# Predictions of a model fitted to DFT

Compound & Symmetry & Theory & Shear modulus [GPa] \\
\hline
Ca3PbSe4 & Pmmm & ML-r2SCAN+rVV10 & 33.9 \\